Surrogate-model predictions for real and hypothetical materials (not simulated directly).

ML-DFT-r2SCAN run on PrSc₃N₄ in P1̄ finished: vibrational Helmholtz free energy at 298 K = 36 meV per atom
ML-DFT-r2SCAN run on KBiP₂S₆ in P2₁ finished: vibrational Helmholtz free energy at 298 K = -8 meV per atom